Machine-learning estimates, not calculations

Formula & Space group & Case & Method & Remark & Result \\
\hline
monoclinic ZrHfO₄ & Pc & Ca incorporated on the Zr sublattice complexed with Cd incorporated on the Zr sublattice (CaZr–CdZr), long-range-ordered alloy & ML-predicted HSE06 & shallow levels aren't counted & transition level below conduction band (-1/-2) 4.29 eV \\
theta-Al₂O₃ & - & Ge incorporated on the Al sublattice complexed with an interstitial Na atom (Ge_Al–Naᵢ) & ML-estimated HSE06 & shallow levels aren't counted & transition level below conduction band (0/-2) 0.09 eV \\
fluorite CaF₂ & - & Sn incorporated on the Ca sublattice complexed with an interstitial Cr atom (Sn_Ca–Crᵢ) & surrogate HSE06 & shallow levels aren't counted & transition level below conduction band (-1/-2) 1.2 eV \\
zircon-type ZrSiO₄ & - & La incorporated on the Zr sublattice complexed with an interstitial Cu atom (La_Zr–Cuᵢ) & ML-predicted HSE06 & shallow levels aren't counted & transition level below conduction band (+1/0) 3.84 eV \\